Ga$_2$O$_3$ (space group C2/m), Fe dopant on a Ga site / ML-r²SCAN (remark: further charges may be stable) / (+/0) donor level above the valence band 1.16 eV
BaSbO$_2$Cl (space group Cmcm), Te dopant on a Sb site / ML-r2SCAN with HSE06 band edges (remark: further charges may be stable) / (+/0) donor level above the valence band 2.70 eV
Sc$_2$YN$_3$ (space group P$\bar{3}$m1), Si dopant on a N site / ML-HSE06 (remark: further charges may be stable) / (+/0) donor level above the valence band 0.63 eV
Al2SiO5 (space group Pnma), Co on Al's site / ML-r2SCAN with HSE06 band edges (remark: further charges may be stable) / (+/0) donor level above the valence band 1.18 eV
BaAgSb (space group P63/mmc), interstitial Ag / ML-DD-RSH-CAM (remark: further charges may be stable) / (+/0) donor level above the valence band 0.40 eV
spinel Tm$_2$MgSe$_4$, Tm interstitial / ML-DD-RSH-CAM (remark: further charges may be stable; 4f levels left out) / (+/0) donor level above the valence band 2.75 eV
Sr2HoRuO6 (space group P21/c), Zr on Ho's site / ML-HSE06 (remark: further charges may be stable; 4f levels left out) / (+/0) donor level above the valence band 2.26 eV
Fe2MgO4 (space group I41/a), interstitial O / ML-r2SCAN with HSE06 band edges (remark: further charges may be stable) / (+/0) donor level above the valence band 0.97 eV
Zn$_2$CaSrAs$_3$ (space group C2/m), As antisite on the Ca site / ML-r2SCAN+rVV10 with HSE06 band edges (remark: further charges may be stable) / (+/0) donor level above the valence band 0.25 eV
BaLa2ZnS5 (space group I4/mcm), Zr on La's site / ML-r2SCAN with HSE06 band edges (remark: further charges may be stable) / (+/0) donor level above the valence band 1.83 eV
AlInCu$_2$Te$_4$ (space group I$\bar{4}$2m), Sn dopant on an In site / ML-DD-RSH-CAM (remark: further charges may be stable) / (+/0) donor level above the valence band 0.82 eV
AlSr$_2$GeP (space group P2$_1$/m), As dopant on a Ge site / ML-r2SCAN+rVV10 with HSE06 band edges (remark: further charges may be stable) / (+/0) donor level above the valence band 0.62 eV
BaMoF8 (space group P422), Re on Mo's site / ML-HSE06 (remark: further charges may be stable) / (+/0) donor level above the valence band 1.98 eV
Ti$_2$In$_2$S$_7$ (space group C2/m), In antisite on the Ti site / ML-HSE06 (remark: further charges may be stable) / (+/0) donor level above the valence band 0.34 eV
AlGaO$_3$ (space group C2/m), Cr dopant on a Ga site / ML-r2SCAN with HSE06 band edges (remark: further charges may be stable) / (+/0) donor level above the valence band 2.84 eV
La4Zr3O12 (space group P1), La vacancy / ML-HSE06 (remark: further charges may be stable) / (+/0) donor level above the valence band 1.49 eV
Y$_2$Rb$_2$SO$_3$ (space group P2$_1$), Rb interstitial / ML-DD-RSH-CAM (remark: further charges may be stable) / (+/0) donor level above the valence band 5.43 eV
Pt$_2$Bi$_2$O$_7$ pyrochlore, Pt interstitial / ML-r2SCAN with HSE06 band edges (remark: further charges may be stable) / (+/0) donor level above the valence band 1.41 eV
As$_2$O$_5$ (space group Cc), I dopant on an O site / ML-r2SCAN with HSE06 band edges (remark: further charges may be stable) / (+/0) donor level above the valence band 3.14 eV
YOCl (space group R$\bar{3}$m), O monovacancy / ML-HSE06 (remark: further charges may be stable) / (+/0) donor level above the valence band 4.04 eV
Ga$_3$Sr$_3$SbSi$_2$O$_{14}$ (space group P321), P dopant on a Ga site / ML-r2SCAN with HSE06 band edges (remark: further charges may be stable) / (+/0) donor level above the valence band 4.56 eV
CuAlTe2 (space group I-42d), Mg on Cu's site / ML-HSE06 (remark: further charges may be stable) / (+/0) donor level above the valence band 2.02 eV
C$_{18}$H$_{32}$CdP$_6$O$_8$ (space group C2), O monovacancy / ML-DD-RSH-CAM (remark: further charges may be stable) / (+/0) donor level above the valence band 2.61 eV
InP (space group P6$_3$mc), In interstitial / ML-r2SCAN+rVV10 with HSE06 band edges (remark: further charges may be stable) / (+/0) donor level above the valence band 1.47 eV